Estimates, from a fitted model

Columns: ML-estimated melting temperature [kelvins]; ML-estimated enthalpy of formation [eV/atom]; ML-estimated hardness [HV]
Lu3Al3Fe4 (I-43d, no. 220) = 1427 -0.34 739
Ce2Eu3Ga2P6 = 1652 -1.3 480
VPtO = 1833 -1.5 686
Nb0.9Ta0.1O0.94 = 2118 -2.2 1268
ScPd2 = 1734 -0.8 510
ZrC0.696Si0.174 = 2955 -1.0 1043
NdCs3Hg6 = 625 -0.34 100
Ag3P = 953 0.03 190